Q: What does ML-r²SCAN give for Rh₂MgTe₂Se₂ in C2/m (T = 300 K)?
A: The median speed (heat carriers) is 2.1 km/s.

Task: estimate the ML-r²SCAN+U result for Ba3Fe2WS9 in P63mc (at 300 K).
Answer: median speed (heat carriers) 1.9 km/s

Q: What does ML-r²SCAN give for MnCaGe₂O₆ in P2₁/c (T = 300 K)?
A: The median speed (heat carriers) is 3.1 km/s.

Q: What does ML-r²SCAN give for MgTi2O2(AsO4)2 in P21/c (at 300 K)?
A: The median speed (heat carriers) is 3.3 km/s.

Q: What does ML-r²SCAN+rVV10 give for HgAs₂F₁₂ in P1̄ (T = 300 K)?
A: The median speed (heat carriers) is 1.4 km/s.

Q: What does ML-r²SCAN+U give for NiNa₅O₄ in Pmn2₁ (T = 300 K)?
A: The median speed (heat carriers) is 2.9 km/s.

Q: What does ML-r²SCAN give for RuBi₂AgO₆ in R3 (T = 300 K)?
A: The median speed (heat carriers) is 1.7 km/s.

Task: estimate the ML-r²SCAN result for Zn3Sn6As11P3Se3 in Cc (at 300 K).
Answer: median speed (heat carriers) 1.8 km/s

Task: estimate the ML-r²SCAN result for kesterite ZnAg₂SiS₄ (T = 300 K).
Answer: median speed (heat carriers) 1.6 km/s

Task: estimate the ML-r²SCAN+U result for InKO₄ in Pbcn (T = 300 K).
Answer: median speed (heat carriers) 2.1 km/s

Q: What does ML-r²SCAN give for Cd₂C₂O₄ in P2₁/c (T = 300 K)?
A: The median speed (heat carriers) is 2.2 km/s.

Task: estimate the ML-r²SCAN result for Ca3BiO3Br3 in Pnma (at 300 K).
Answer: median speed (heat carriers) 1.4 km/s

Q: What does ML-r²SCAN+U give for CaCoGe₂O₆ in R3̄ (T = 300 K)?
A: The median speed (heat carriers) is 3.5 km/s.

Task: estimate the ML-r²SCAN+rVV10 result for Tl2GeCl6 in Fm-3m (at 300 K).
Answer: median speed (heat carriers) 1.4 km/s

Task: estimate the ML-r²SCAN result for RbBPO₄F in Cc (T = 300 K).
Answer: median speed (heat carriers) 2.6 km/s

Task: estimate the ML-r²SCAN result for Ga₂HgTeS₃ in P1 (T = 300 K).
Answer: median speed (heat carriers) 1.7 km/s

Q: What does ML-r²SCAN+rVV10 give for In₃Ga₃Ag₃Te₄Au₃Se₈ in P3 (T = 300 K)?
A: The median speed (heat carriers) is 1.16 km/s.

Task: estimate the ML-r²SCAN+U result for SrMnTi₂O₆ in P2₁/c (T = 300 K).
Answer: median speed (heat carriers) 3.5 km/s

Q: What does ML-r²SCAN give for Sc₂S₃ in I4mm (T = 300 K)?
A: The median speed (heat carriers) is 3.2 km/s.

Q: What does ML-r²SCAN+rVV10 give for GaCd₂AgS₄ in P2₁ (T = 300 K)?
A: The median speed (heat carriers) is 1.7 km/s.

Q: What does ML-r²SCAN+rVV10 give for ZnErCsS₃ in Cmcm (T = 300 K)?
A: The median speed (heat carriers) is 1.8 km/s.

Task: estimate the ML-r²SCAN+U result for ThFeO₅As in C2/c (T = 300 K).
Answer: median speed (heat carriers) 2.4 km/s

Task: estimate the ML-r²SCAN result for LiNaGeF₆ in P312 (T = 300 K).
Answer: median speed (heat carriers) 2.5 km/s

Q: What does ML-r²SCAN give for TiSc₂O₅ in Cmc2₁ (T = 300 K)?
A: The median speed (heat carriers) is 4.1 km/s.

Task: estimate the ML-r²SCAN result for SIn₂Pd₂ in P6₃/mmc (T = 300 K).
Answer: median speed (heat carriers) 1.8 km/s

Task: estimate the ML-r²SCAN result for SnCr₄S₈ in F4̄3m (T = 300 K).
Answer: median speed (heat carriers) 2.8 km/s

Q: What does ML-r²SCAN+rVV10 give for Ga₂Se₂S in C2/m (T = 300 K)?
A: The median speed (heat carriers) is 2.0 km/s.

Task: estimate the ML-r²SCAN result for Al₂ScLuO₆ in P2₁/m (T = 300 K).
Answer: median speed (heat carriers) 3.9 km/s

Task: estimate the ML-r²SCAN+U result for NiSiB₂O₆ in R3̄ (T = 300 K).
Answer: median speed (heat carriers) 5.3 km/s

Q: What does ML-r²SCAN give for TiMgBi₂O₆ in P3̄m1 (T = 300 K)?
A: The median speed (heat carriers) is 2.5 km/s.

Task: estimate the ML-r²SCAN result for OsBa₃LiO₆ in R3̄c (T = 300 K).
Answer: median speed (heat carriers) 2.4 km/s